Surrogate-model predictions

ML-predicted DFT-r2SCAN predicts that migration of the Pd interstitial in zinc-blende boron monoarsenide (space group F4̄3m) (+1 charge state) has a migration barrier of 1.01 eV.
ML-predicted DFT-HSE06 gives a defect pair of a Se-for-O substitution and a Te-for-O substitution in α-aluminum(III) oxide (space group R3̄c) (remark: shallow levels aren't counted) a (+5/+4) transition level above the valence band of 0.09 eV.
surrogate DFT-HSE06 predicts that As on O's site next to Lu on Hf's site in monoclinic HfO2 (space group P21/c) (remark: shallow levels aren't counted) has a (+1/0) donor level above the valence band of 2.45 eV.
ML-predicted DFT-HSE06 predicts that a defect pair of a Ni-for-Zr substitution and a Ti-for-Zr substitution in monoclinic zirconium(IV) oxide (space group P2₁/c) (remark: shallow levels aren't counted) has a (+1/0) donor level above the valence band of 0.59 eV.
surrogate DFT-r2SCAN predicts that migration of the vanadium interstitial in AlN (aluminium nitride) (+3 charge state) has a migration barrier of 2.16 eV.
ML-predicted DFT-HSE06 predicts that La on Zr's site next to Sr on Zr's site in HfZrO4 (space group Pc) (an ordered alloy) has a binding energy of the complex (energy cost of separating the pair) for La_Zr⁻¹ + Sr_Zr⁻² -> (La_Zr-Sr_Zr)⁻³ of -0.28 eV.
ML-estimated DFT-r2SCAN predicts that Ru-vacancy-assisted migration of Ru-site N in Ru (elemental ruthenium) has a migration barrier of 1.7 eV.
ML-predicted DFT-r2SCAN gives migration of the Ta interstitial in anatase titanium(IV) oxide (space group I4₁/amd) (+3 charge state) a migration barrier of 1.66 eV.
ML-estimated DFT-HSE06 gives interstitial Co next to interstitial Ga in zinc-blende GaAs (space group F-43m) a binding energy of the complex (energy cost of separating the pair) for Coᵢ⁺¹ + Gaᵢ⁺³ -> (Coᵢ-Gaᵢ)⁺⁴ of -0.88 eV.
ML-estimated DFT-r2SCAN gives Ru migration by the interstitial mechanism in SiC (space group F-43m) (3C, charge +4) a migration barrier of 3.5 eV.
estimated DFT-HSE06 gives Fe on Ga's site next to O on P's site in zinc-blende GaP (space group F-43m) (remark: shallow levels aren't counted) a (+1/0) donor level above the valence band of 0.14 eV.
surrogate DFT-r2SCAN gives migration of the Ti interstitial in cuprite red copper oxide (space group Pn3̄m) (+2 charge state) a migration barrier of 0.67 eV.
estimated DFT-r2SCAN predicts that Te migration by the vacancy mechanism in C (space group Fd-3m) (diamond-cubic, on C's site, paired with a vacancy of C, charge -2) has a migration barrier of 9.77 eV.
ML-predicted DFT-HSE06 gives a defect pair of a Be-for-Ga substitution and C at an interstitial site in GaSb (gallium(III) antimonide) a binding energy of the complex (energy cost of separating the pair) for Fermi energy at mid-gap of 0.5 eV.
ML-DFT-HSE06 predicts that a defect pair of an Al-for-Si substitution and a Zn-for-Si substitution in low quartz (silicon(IV) oxide) has a binding energy of the complex (energy cost of separating the pair) for Al_Si⁰ + Zn_Si⁺¹ -> (Al_Si-Zn_Si)⁺¹ of 1.14 eV.
ML-estimated DFT-HSE06 predicts that a defect pair of a Ga-for-Zn substitution and a Mn-for-Zn substitution in ZnO (zinc monoxide) (remark: shallow levels aren't counted) has a (+2/+1) double donor level above the valence band of 0.45 eV.
estimated DFT-HSE06 predicts that Ge on Mo's site next to O on S's site in 2H-MoS2 (space group P63/mmc) has a binding energy of the complex (energy cost of separating the pair) for Ge_Mo⁻² + O_S⁰ -> (Ge_Mo-O_S)⁻² of 0.19 eV.
ML-predicted DFT-r2SCAN gives Ti migration by the interstitial mechanism in Y2O3 (space group Ia-3) (bixbyite, charge 0) a migration barrier of 1.57 eV.
ML-estimated DFT-HSE06 gives a defect pair of a Be-for-B substitution and Fe at an interstitial site in hexagonal boron nitride a binding energy of the complex (energy cost of separating the pair) for Be_B⁻¹ + Feᵢ⁰ -> (Be_B-Feᵢ)⁻¹ of 0.68 eV.
ML-predicted DFT-HSE06 predicts that Te on Si's site next to interstitial Cu in diamond cubic Si (space group Fd-3m) has a binding energy of the complex (energy cost of separating the pair) for neutral pair from neutral constituents of 0.61 eV.
surrogate DFT-HSE06 predicts that Se on O's site next to a vacancy of Sc in cubic Sc2O3 (space group Ia-3) has a binding energy of the complex (energy cost of separating the pair) for Se_O⁰ + v_Sc⁰ -> (Se_O-v_Sc)⁰ of 4.34 eV.
surrogate DFT-r2SCAN gives migration of the Cd interstitial in bulk 2H-tungsten(IV) sulfide (space group P6₃/mmc) (neutral) a migration barrier of 1.08 eV.
estimated DFT-HSE06 predicts that migration of the Se interstitial in β-gallium sesquioxide (space group C2/m) (neutral) has a migration barrier of 0.4 eV.
ML-DFT-HSE06 gives a defect pair of a La-for-Ga substitution and a Si-for-N substitution in GaN (gallium mononitride) a binding energy of the complex (energy cost of separating the pair) for La_Ga⁺¹ + Si_N⁺³ -> (La_Ga-Si_N)⁺⁴ of 1.6 eV.
ML-estimated DFT-HSE06 gives a defect pair of a Sr-for-Sn substitution and N at an interstitial site in tetragonal tin(II) oxide (remark: shallow levels aren't counted) a (+1/−1) transition level below the conduction band of 0.27 eV.
ML-predicted DFT-HSE06 predicts that a defect pair of an O-for-P substitution and a missing In atom in InP (indium monophosphide) has a binding energy of the complex (energy cost of separating the pair) for Fermi energy at the valence band edge of 0.92 eV.
ML-estimated DFT-HSE06 gives a defect pair of a B-for-Mg substitution and Co at an interstitial site in MgO (magnesium monoxide) (remark: shallow levels aren't counted) a (+2/+1) double donor level above the valence band of 4.55 eV.
estimated DFT-r2SCAN gives Mo migration by the interstitial mechanism in In2O3 (space group Ia-3) (bixbyite, charge +3) a migration barrier of 1.76 eV.
ML-estimated DFT-HSE06 gives a defect pair of an Al antisite on the La site and a Be-for-La substitution in rhombohedral lanthanum aluminium oxide (space group R3̄c) a binding energy of the complex (energy cost of separating the pair) for Al_La⁻¹ + Be_La⁻² -> (Al_La-Be_La)⁻³ of 0.44 eV.
estimated DFT-r2SCAN predicts that Cl migration by the vacancy mechanism in CoSi2 (space group Fm-3m) (fluorite-type, on Co's site, paired with a vacancy of Co) has a migration barrier of 3.01 eV.
ML-estimated DFT-r2SCAN gives Sn migration by the interstitial mechanism in AlAs (space group F-43m) (zinc-blende, charge +2) a migration barrier of 1.46 eV.
ML-DFT-HSE06 predicts that a defect pair of an Ag-for-Ge substitution and an O-for-Si substitution in zinc-blende Si₀.₅Ge₀.₅ (space group F4̄3m) (chemically ordered alloy) has a binding energy of the complex (energy cost of separating the pair) for Ag_Ge⁰ + O_Si⁺¹ -> (Ag_Ge-O_Si)⁺¹ of 1.89 eV.